These notes report only estimates from a machine-learned model of what the named methods would give, not calculations or measurements. Some random noise has been added.

System: a pair of adjacent defects in GaP (F-43m) comprising W occupying one Ga site and the Na-on-Ga substitution (remark: all defects neutral); functional: surrogate HSE06; pairwise binding energy: 1.2 eV.
The value we adopt for the surrogate r2SCAN+rVV10 relaxed separation work (lower of the values for leaving the impurity on the film or on the substrate) of AgMg(110) deposited over N at a coverage of 0.17 ML on rhombohedral MoB2-type MoB2(10-14) (remark: this method has passed no lab check, and failed one on pairs that react) is 2.46 J/m².
What does surrogate HSE06 give for the complex binding energy (sum of the two neutral formation energies minus that of the neutral pair) of SiGe, ordered as zinc blende (the real alloy is random) containing an extra S atom between lattice sites and As on the Ge sublattice as nearest neighbours? 0.8 eV.
The segregation energy (dopant energy at the best interface site minus that inside the semiconductor) that surrogate r2SCAN assigns to Se at a site normally held by Si at the interface between TaB2 and SiGe(110) (remark: an idealized interface) is about -2.3 eV.
Modelling N-ended TaN(0001) (tungsten carbide structure) coated with Cu(001), with 6.7 atoms of Cl per square nanometre at the boundary (remark: this method has passed no lab check, and failed one on pairs that react) with surrogate r2SCAN+rVV10, one finds that the work of separation is about 0.4 J/m2.
The surrogate HSE06 value of the association energy (energy released on pairing, with all species neutral) for S at an interstitial site as a nearest neighbour of one vanadium atom in an interstitial position in rutile SnO2 is 2.29 eV.
For the binding energy (drop in energy from two distant neutral defects to one neutral pair) for the N_Si substitutional defect immediately neighbouring substitutional Au on the Ge site in SiGe, the surrogate HSE06 value is 1.04 eV.
